# Properties predicted by machine learning for possibly hypothetical materials

compound	symmetry	case	functional	remark	result
Mg4CaS5	I-4m2	F on the S site, in the growth limit that most favours this defect	ML-r2SCAN with HSE06 band edges	further charges may be stable	defect formation energy E^f for a mid-gap Fermi level 0.31 eV
(10-10) Cu3Sn2Bi surface	P6_3/mmc	-	ML-r2SCAN+rVV10	-	workfunction 4.34 eV